Surrogate-model predictions

P213 CoSi (111) on Fd-3m LaMg2 (111) | surrogate r²SCAN+rVV10 | work of separation 3.72 J/m^2
Pmn21 TaIrTe4 (001) on R-3m Ba3Nb2O8 (01-12) | surrogate r²SCAN+rVV10 (remark: this method failed a lab check: work of separation) | work of separation 0.36 J/m^2
P-6m2 ZrTe (10-10) on Im-3m Mo (110) | surrogate r²SCAN+rVV10 | work of separation 1.96 J/m^2
Im-3m Na (110) on P63/mmc Ti2AlN (0001) | surrogate r²SCAN+rVV10 | work of separation 1.61 J/m^2
Pm-3n Mo3Si(110) on F-43m BAs(110) | surrogate r²SCAN+rVV10 (remark: this method failed a lab check: work of separation) | work of separation 3.32 J/m^2
R32 Ni3S2 (21-31) on P4/mbm Mo3B2 (201) | surrogate r²SCAN+rVV10 | work of separation 2.58 J/m^2
I4/mcm Ta2Si (211) on I4/mmm ZrH2 (101) | surrogate r²SCAN+rVV10 | work of separation 2.82 J/m^2
Pnma Nb2C (100) on P6/mmm NbAu2 (10-11) | surrogate r²SCAN+rVV10 | work of separation 3.57 J/m^2
P42/mnm CrO2 (101) on Cmcm Pd3Te2 (021) | surrogate r²SCAN+rVV10 | work of separation 1.16 J/m^2
Fm-3m Ir (110) on Fm-3m PbS (111) | surrogate r²SCAN+rVV10 (remark: this method failed a lab check: work of separation) | work of separation 1.56 J/m^2
P6/mmm YSi2 (10-11) on F-43m InSb (110) | surrogate r²SCAN+rVV10 (remark: this method failed a lab check: work of separation) | work of separation 0.8 J/m^2
P63/mmc NiSb (10-10) on Pm-3m VRh3 (110) | surrogate r²SCAN+rVV10 | work of separation 4.25 J/m^2
Pnnm Pd2B (110) on Fm-3m Mg2Si (110) | surrogate r²SCAN+rVV10 (remark: this method failed a lab check: work of separation) | work of separation 2.23 J/m^2
W(110) on SiO2(001) (α-cristobalite structure) | surrogate r²SCAN+rVV10 (remark: this method failed a lab check: a work of adhesion's change between two substrates) | work of separation 2.24 J/m^2
P63/mmc Tm (0001) on Fm-3m TaN (100) | surrogate r²SCAN+rVV10 | work of separation 3.02 J/m^2
Fddd TiGe2(111) on R-3m MgCN2(01-12) | surrogate r²SCAN+rVV10 (remark: this method failed a lab check: work of separation) | work of separation 0.34 J/m^2
P63/mmc Na3As (10-10) on P63/mmc BN (0001) | surrogate r²SCAN+rVV10 | work of separation 0.21 J/m^2
Pm-3m PrMg (110) on Fm-3m ZrN (100) | surrogate r²SCAN+rVV10 | work of separation 1.89 J/m^2
I4/mmm TaNi2 (110) on Fm-3m CdF2 (111) | surrogate r²SCAN+rVV10 (remark: this method failed a lab check: work of separation) | work of separation 1.47 J/m^2
P63/mmc Ru (0001) on P-62m Pt2Ge (10-10) | surrogate r²SCAN+rVV10 | work of separation 3.88 J/m^2
P63/m Ca5P3O12F(0001) on I4/mcm CsN3(110) | surrogate r²SCAN+rVV10 | work of separation 0.44 J/m^2
Fd-3m LaRh2 (111) on Pm-3m HfRu (111) | surrogate r²SCAN+rVV10 | work of separation 3.39 J/m^2
I4/mmm La2BiO2 (101) on Pm-3m PrHg (110) | surrogate r²SCAN+rVV10 | work of separation 1.51 J/m^2
P6/mmm MgB2 (10-11) on P6/mmm YSi2 (10-10) | surrogate r²SCAN+rVV10 | work of separation 1.98 J/m^2